Estimates from a network trained on simulations.

Cs2NaGaAs2 (Ibam) by ML-HSE -> predicted band gap E_g 1.69 eV
Mn2GeO5 (Pnnm) by ML-HSE -> predicted band gap E_g 2.91 eV
ordered Mg0.0625Hg0.4375Zn0.5S (P1) by ML-HSE06+D3 -> predicted band gap E_g 1.93 eV
MoAs2O6 (Aea2) by an ML model of an optimally tuned hybrid with spin-orbit coupling -> predicted band gap E_g 3.82 eV